sodium hexahydroxostannate(IV) in R-3 by ML-DFT (r2SCAN) → bulk modulus B 38.7 GPa